Crystal; Method; Remark; Interfacial work of separation [J/m^2]
P6/mmm ScB2(0001) on P-3m1 SnS2(0001); ML-r²SCAN+rVV10; this method failed a lab check; 3.98
R-3c Al2O3(0001)/P21/c Ag2SiS3(001) interface; ML-r²SCAN+rVV10; this method failed a lab check; 0.77
P-6m2 WC(10-10)/Pm-3m ZnAl(100) interface, fit 4; ML-r²SCAN+rVV10; this method failed a lab check; 3.32
Pbam PbZrO3(100) on Pm-3m TiRe(100); ML-r²SCAN+rVV10; this method failed a lab check; 2.16
R-3m Ca2AsI(0001)/Amm2 BaTiO3(010) interface, fit 2; ML-r²SCAN+rVV10; this method failed a lab check; 0.36
Fm-3m Au(111) on P4/nmm BiOF(001); ML-r²SCAN+rVV10; this method failed a lab check; 0.54
P63/mmc Li3As(10-10)/F-43m ZnS(110) interface; ML-r²SCAN+rVV10; this method failed a lab check; 0.63
Fd-3m HfW2(100)/I4/m Ta4N5(001) interface; ML-r²SCAN+rVV10; this method failed a lab check; 4.19
P41212 Ti5Si4(001) on P-43m Cu3VS4(110); ML-r²SCAN+rVV10; this method failed a lab check; 2.27
Pm-3m YMg(100) on Pm-3m LaPd3(100); ML-r²SCAN+rVV10; this method failed a lab check; 3.98
P-6m2 MoP(10-10)/Pm-3m NbIr3(100) interface; ML-r²SCAN+rVV10; this method failed a lab check; 4.99
R-3m NaInS2(10-14)/Pnma Sn2S3(001) interface; ML-r²SCAN+rVV10; this method failed a lab check; 0.30
Pnma PdSi(011)/P4/mmm FePd(100) interface; ML-r²SCAN+rVV10; this method failed a lab check; 3.49
P6/mmm AlB2(0001)/P63/mmc Zr(0001) interface; ML-r²SCAN+rVV10; this method failed a lab check; 5.46
Pnma MoGe2(100)/Pm-3m PaIr3(111) interface, fit 2; ML-r²SCAN+rVV10; this method failed a lab check; 3.79
P63/mmc C(0001)/I41/a BaAu2O4(112) interface; ML-r²SCAN+rVV10; this method failed a lab check; 0.45
6H SiC(10-10)/Fd-3m Gd2Ti2O7(100) interface; ML-r²SCAN+rVV10; this method failed a lab check; 2.17
P63/mmc WSe2(0001) on P21/c LaTaO4(100); ML-r²SCAN+rVV10; this method failed a lab check; 0.39
Pnnm InS(100) on Fm-3m Rb2Te(111); ML-r²SCAN+rVV10; this method failed a lab check; 0.21
Fm-3m ErSb(100)/Cm InGa3N4(010) [wurtzite (11-20)] interface; ML-r²SCAN+rVV10; this method failed a lab check; 1.27
P63/mmc Ru2B3(10-10)/Cmc21 Bi2SiO5(100) interface; ML-r²SCAN+rVV10; this method failed a lab check; 2.33
Fm-3m NbC(100)/Pnma LaBO3(100) interface; ML-r²SCAN+rVV10; this method failed a lab check; 1.11
P63/mmc Co(0001)/P63/mcm Hf5Al3N(10-10) interface; ML-r²SCAN+rVV10; this method failed a lab check; 3.98
Pnma CaZrO3(100)/P63/mmc MoTe2(0001) interface; ML-r²SCAN+rVV10; this method failed a lab check; 0.38
Pa-3 PdAs2(100)/P-3m1 MgO2H2(0001) interface; ML-r²SCAN+rVV10; this method failed a lab check; 0.30
P63/mmc Ti2AlC(0001)/Aea2 Si2CN4(100) interface; ML-r²SCAN+rVV10; this method failed a lab check; 3.24
P63/mmc MoS2(0001) on I4/mcm SrS2(100); ML-r²SCAN+rVV10; this method failed a lab check; 0.36
C2/m As2Te3(100)/Fdd2 Ag2O3(110) interface; ML-r²SCAN+rVV10; this method failed a lab check; 2.51
Pm-3m Mg3NF3(100)/Fm-3m NaI(100) interface; ML-r²SCAN+rVV10; this method failed a lab check; 0.38
P4/mmm BaNb7O9(001) on Pnma LaScO3(001), fit 2; ML-r²SCAN+rVV10; this method failed a lab check; 1.40
Fm-3m DyH2(111) on R-3c GaBO3(10-14); ML-r²SCAN+rVV10; this method failed a lab check; 1.53
Fm-3m K2Se(110)/I4/mcm Mo5Si3(101) interface; ML-r²SCAN+rVV10; this method failed a lab check; 1.24